Surrogate-model predictions

Calculations on a vacancy of O next to interstitial Na in hexagonal La2O3 with surrogate HSE06 (remark: shallow levels aren't counted) yield a +1/-1 thermodynamic level (from VBM) of 4.77 eV.
Calculations on the nearest-neighbour pair of an extra Co atom between lattice sites and the Zr-on-Hf substitution in baddeleyite-type HfO2 with ML-predicted HSE06 (remark: shallow levels aren't counted) yield a -1/-2 thermodynamic level (from VBM) of 5.62 eV.
Calculations on the Al_B-Nb_B pair in h-BN [P63/mmc] with ML-estimated HSE06 (remark: shallow levels aren't counted) yield a transition level above valence band (+1/0) of 2.68 eV.
With surrogate HSE06, we obtain for a complex of Mg at a Si site and Sn in place of one Si atom in diamond cubic Si [Fd-3m] (remark: shallow levels aren't counted) a -1/-2 charge-state transition energy above the VBM of 0.93 eV.
Calculations on the O monovacancy paired with P on the Mg sublattice at nearest-neighbour distance in MgO [Fm-3m] with ML-HSE06 (remark: shallow levels aren't counted) yield a ε(+2/+1) referenced to the valence band edge of 3.29 eV.
With ML-estimated HSE06, we obtain for a nearest-neighbor pair of iron at a zirconium site and fluorine at an oxygen site in monoclinic ZrO2 (remark: shallow levels aren't counted) a ε(0/-1) above the valence band maximum of 3.04 eV.
Calculations on the first-neighbour pair formed by the Li_Zn substitutional defect and Be substituting for Zn in wurtzite ZnO with ML-HSE06 (remark: shallow levels aren't counted) yield a thermodynamic 0/-1 level above the valence band of 0.62 eV.
Calculations on Cu on W's site next to interstitial N in bulk 2H-WS2 with ML-estimated HSE06 (remark: shallow levels aren't counted) yield a transition level above valence band (0/-1) of 0.44 eV.
Calculations on interstitial chlorine beside indium at an yttrium site in bixbyite Y2O3 with ML-estimated HSE06 (remark: shallow levels aren't counted) yield a transition level above valence band (+1/0) of 2.09 eV.
With ML-HSE06, we obtain for the V_O defect directly beside Fe on the Al sublattice in θ-Al2O3 [C2/m] (remark: shallow levels aren't counted) a transition level above valence band (+1/0) of 3.58 eV.
Calculations on Bi on the C sublattice and an interstitial Ni atom on neighbouring sites in 4H-SiC [P63mc] with surrogate HSE06 (remark: shallow levels aren't counted) yield a thermodynamic +2/+1 level above the valence band of 0.6 eV.
Calculations on a nearest-neighbor pair of a magnesium atom occupying a calcium site and boron on the calcium site in fluorite CaF2 with surrogate HSE06 (remark: shallow levels aren't counted) yield a transition level above valence band (+1/0) of 7.49 eV.
Calculations on the nearest-neighbour pair of a single Ta atom replacing Al and Cl on the N sublattice in 2H-AlN with surrogate HSE06 (remark: shallow levels aren't counted) yield a +1/0 level, VBM-referenced of 4.23 eV.
Calculations on a complex of gallium substituting for silicon and a missing nitrogen atom in β-Si3N4 with ML-estimated HSE06 (remark: shallow levels aren't counted) yield a transition level above valence band (-1/-2) of 3.96 eV.
Calculations on a complex of substitutional manganese on the carbon sublattice and a C_i interstitial in C [Fd-3m] with ML-estimated HSE06 (remark: shallow levels aren't counted) yield a transition level above valence band (0/-1) of 3.52 eV.
Calculations on a single Fe interstitial as a nearest neighbour of one Al atom in place of a host Cd atom in zinc-blende CdTe with ML-predicted HSE06 (remark: shallow levels aren't counted) yield a +3/+2 level, VBM-referenced of 0.09 eV.
With surrogate HSE06, we obtain for substitutional ruthenium on the germanium sublattice beside phosphorus at a germanium site in germanium (remark: shallow levels aren't counted) a transition level for +2/+1 relative to the VBM of 0.11 eV.
With ML-estimated HSE06, we obtain for a complex of Be replacing an In atom and a vacancy on the In site in bixbyite In2O3 (remark: shallow levels aren't counted) a transition level for +2/+1 relative to the VBM of 0.58 eV.
With estimated HSE06, we obtain for As on In's site next to B on In's site in zinc-blende InP (remark: shallow levels aren't counted) a transition level above valence band (+2/+1) of 0.58 eV.
With ML-estimated HSE06, we obtain for a vacancy of Si next to interstitial Cu in α-quartz SiO2 (remark: shallow levels aren't counted) a transition level above valence band (+1/0) of 2.57 eV.
Calculations on Zn substituting for B next to the Br_As substitutional defect in cubic BAs [F-43m] with ML-HSE06 (remark: shallow levels aren't counted) yield a location of ε(0/-1) above the valence band edge of 1.76 eV.
Calculations on the first-neighbour pair formed by one Cu atom in place of a host Ge atom and a single B atom replacing Si in SiGe, ordered as zinc blende (the real alloy is random) with ML-estimated HSE06 (remark: shallow levels aren't counted) yield a (0/-1) level measured from the valence band maximum of 0.24 eV.
Calculations on the 1NN complex of Li at a site normally held by Ga with Br substituting for O in β-Ga2O3 with estimated HSE06 (remark: shallow levels aren't counted) yield an energy of the 0/-1 transition above the valence band top of 1.43 eV.
With ML-predicted HSE06, we obtain for the first-neighbour pair formed by one N atom in an interstitial position and Ga occupying one Si site in hafnon, HfSiO4 (remark: shallow levels aren't counted) a -1/-2 level, VBM-referenced of 3.71 eV.